Estimates for ideal, clean interfaces

| Formula | Method | Remark | Work of separation [J/m²] |
|---|---|---|---|
| Fm-3m HfO2(110) on I4/mmm Ba2ZrS4(001) | estimated r2SCAN+rVV10 | - | 0.67 |
| ErMg(111) on an AgI(110) substrate | estimated r2SCAN+rVV10 | this method failed a lab check: work of separation | 1.93 |
| R-3m KErTe2(11-20) on P-3m1 Ge2Sb2Te5(0001) | estimated r2SCAN+rVV10 | - | 0.32 |
| Ta2Se(001) on a PrN(100) substrate | estimated r2SCAN+rVV10 | this method failed a lab check: work of separation | 0.57 |
| R-3m Bi4Se3(0001) on Pm-3m ErMg(100) | estimated r2SCAN+rVV10 | - | 3.04 |
| Be(0001) on FeSi-type CoSi(110) | estimated r2SCAN+rVV10 | this method has passed no lab check, and failed one on pairs that react | 2.52 |
| Fm-3m HfB12(100) on Fm-3m Cu(111) | estimated r2SCAN+rVV10 | - | 3.35 |
| Ta2N(0001) on a Rb2O(111) substrate | estimated r2SCAN+rVV10 | this method failed a lab check: work of separation | 0.48 |
| ZrS(001) on a Cu3Au(100) substrate | estimated r2SCAN+rVV10 | - | 1.64 |
| TiW(111) [bcc (111)] on a Mo(100) substrate | estimated r2SCAN+rVV10 | - | 5.39 |
| Ba(110) on MnP-type NiGe(111) | estimated r2SCAN+rVV10 | this method has passed no lab check, and failed one on pairs that react | 2.02 |
| hexagonal Co(10-10) on a Bi2O2Te(103) substrate | estimated r2SCAN+rVV10 | this method failed a lab check: work of separation | 1.84 |
| HfRu(111) on a BaTe3(101) substrate | estimated r2SCAN+rVV10 | this method failed a lab check: work of separation | 2.65 |
| Fm-3m NdTe(100) on P4/mcc TaTe4(110) | estimated r2SCAN+rVV10 | - | 0.8 |
| TlCl(110) on a TiO2(112) (I41/amd) substrate | estimated r2SCAN+rVV10 | - | 0.35 |
| Re(0001) on TiO2(100) (rutile type) | estimated r2SCAN+rVV10 | this method failed a lab check: a work of adhesion's change between two substrates | 1.37 |
| CuAl2(110) on a TbAs(100) substrate | estimated r2SCAN+rVV10 | - | 1.4 |
| LaRu2(100) on a NbP(001) substrate | estimated r2SCAN+rVV10 | - | 3.99 |
| P4132 Mo3Al2C(100) on P41212 SiO2(001) | estimated r2SCAN+rVV10 | this method failed a lab check: work of separation | 2.52 |
| Im-3m W(110) on Fd-3m Si(111) | estimated r2SCAN+rVV10 | this method failed a lab check: work of separation | 3.84 |
| Pnma ThS2(100) on Fd-3m Ge(110) | estimated r2SCAN+rVV10 | - | 1.01 |
| Mo2B(101) on a ZrRh3(100) substrate | estimated r2SCAN+rVV10 | - | 5.44 |
| Fm-3m PtSn2(111) on P63/mmc Tc(10-10) | estimated r2SCAN+rVV10 | - | 2.53 |
| PdCu3(111) on a Fe2O3(0001) substrate | estimated r2SCAN+rVV10 | this method failed a lab check: work of separation | 1.77 |